Calculated results with some random noise added

The Lu_Hf-Zr_Hf pair in monoclinic HfO2 (P21/c) was studied in approximate HSE06, where its thermodynamic charge transition level (0/-1) from the valence band equals 0.34 eV.
The first-neighbour pair formed by one H atom in an interstitial position and the O-on-P substitution in 3C-GaP was studied in approximate HSE06 (remark: at or just beyond a band edge in HSE06), where its position of the 0/-2 level above the VBM equals 2.25 eV.